Estimates, from a fitted model

Columns: ML-estimated volume per atom [Å³/atom]; ML-estimated bulk modulus B [GPa]; ML-estimated highest phonon frequency [cm-1]
YSi5Co | 15.94 120 433
Cs3SbS3 | 37.4 14 334
titanium lanthanum oxide (Ti2LaO5) | 12.34 140 769
barium cobalt ruthenium oxide (BaCo3Ru4O12) | 10.80 200 676
lithium niobium copper selenide (LiNbCu3Se4) | 21.6 36 380
Cs2N8S7 | 21.0 11 1406
CsTe2HO6F2 | 15.94 27 1580
YbAs0.8P0.2 | 23.0 90 253